Task: estimate the ML-r²SCAN+rVV10 and r²SCAN result for Ge7WTe16 in I-4.
Answer: largest longitudinal g 14 mV m/N

Task: estimate the ML-r²SCAN+rVV10 and r²SCAN result for RbFHI in Pnma.
Answer: electron polaron mass 0.75 m_e

Q: What does ML-DFT (r2SCAN) give for La5Gd3Al8O24 in R3?
A: The net magnetic moment is 0.071 μB/atom.

Q: What does ML-DFT (r2SCAN) give for Sc4SnAs2Rh in P2/m?
A: The density is 5.53 g/cm³.

Task: estimate the ML-r²SCAN + spin-orbit coupling result for cobalt diiodide in P63mc.
Answer: conduction spin splitting 0.0 meV

Task: estimate the ML-DFT (r2SCAN) result for Th2Re2Fe2C in C2/m.
Answer: elastic constant (C66) 45.2 GPa

Task: estimate the ML-r²SCAN+rVV10 result for Rb2SI4 in I4/mmm.
Answer: distance to the next conduction band 0.88 eV

Q: What does ML-DFT (r2SCAN) give for the platinum indium antimonide Pt12In3Sb in P4/mmm?
A: The sunlight absorbed by an opaque piece is 39.2 %.

Task: estimate the ML-r²SCAN + spin-orbit coupling result for the magnesium hafnium nitride MgHfN2 in I41/amd.
Answer: valence spin splitting 0.00 meV

Q: What does ML-r²SCAN+rVV10 give for PbBr2 (001) with a CuScO2 (10-10) overlayer?
A: The interface dipole is 0.00 eV.

Task: estimate the ML-hybrid DFT (HSE06) result for the potassium lead lanthanum chloride KPb2LaCl8 in P2/m.
Answer: predicted band gap with spin-orbit coupling 4.06 eV

Q: What does ML-DFT (r2SCAN) give for Sn2MnGa in I4/mmm?
A: The spin polarisation of current is 31 %.